- Pd3ZrSr2Sb4 (space group P-4m2, No. 115): ML-r2SCAN resistivity times mean free path along best axis 19.2 ×10⁻¹⁶ Ω m²
- glassy Ge0.8Pb0.2O1.8: ML-r²SCAN with HSE06's shift (remark: a learned potential made the glass; this method failed a lab check) refractive index at 633 nm 1.814